A fitted model's guesses for real and hypothetical materials (not calculations):

Task: estimate the ML-r²SCAN with HSE06 band edges result for a Cr-for-Cu substitution in SrCu2GeS4 [P3_221] (remark: further charges may be stable).
Answer: Ec − ε(1+/0) 1.3 eV